These calculated values have been blurred a little, so none is exact.

In this work, the ΔE$_{seg}$ (In$_{0.25}$Ga$_{0.75}$N bulk → interface) for Al in place of Ga or In at the interface of In0.25Ga0.75N on GaN(0001) (2.85×10¹⁴ per cm²) at the approximate r²SCAN level is about 0.07 eV.
Checked the approximate r²SCAN metastable (+1/0) defect level above the top of the valence band for an In vacancy defect complexed with a Hf dopant on an In site in Ga1 In1 O4 Zn1 (#10, long-range-ordered alloy) (remark: the host may rearrange around Hf_In–v_In(+1); Hf_In–v_In can rearrange into a lower defect) and got 0.12 eV.
The conduction band offset (LaOBr relative to GaSe) obtained with approximate r²SCAN+rVV10 with HSE06 band edges for LaOBr on GaSe is 1.16 eV.
For migration of the Ni$_{Ta}$–Vac$_{Ta}$ pair in Ta (#229, bcc), the maximum E$_{saddle}$ among steps that move the dopant at the approximate r²SCAN level of theory is 1.45 eV.
When the Cu interstitial at the interface between the Ge layer and the underlying Si$_{0.25}$Ge$_{0.75}$(001) (1.59×10¹⁴ atoms/cm²) (remark: another sort of site lies lower; the alloy is an ordered stand-in) is treated with approximate HSE06, the ΔE$_{seg}$ (Si$_{0.25}$Ge$_{0.75}$ bulk → interface) is 0.0 eV.
What does approximate r²SCAN give for the solute-vacancy binding energy (positive = attractive) of vacancy-mediated vanadium diffusion on the Ru sublattice in Ru (#194, hcp)? 0.0 eV.
With approximate r²SCAN+rVV10 with HSE06 band edges, the valence band offset (GaSe relative to BN) for 1L-BN/1L-GaSe (remark: this method failed a lab check: barrier for holes) is 0.24 eV.
We consider Pb on GaAs(110) (remark: this method failed a lab check: a barrier's change between two contacts on one III–V crystal; this method failed a lab check: a barrier's change between two nitrides or other such compounds on Si or Ge), for which the approximate r²SCAN with HSE06 band edges φ$_{Bp}$ is about 0.32 eV.
Using approximate HSE06, we find that the metastable (+5/+4) defect level above the top of the valence band for a Ta dopant on a Zr site complexed with a C dopant on an O site in monoclinic ZrO$_2$ is 2.99 eV.
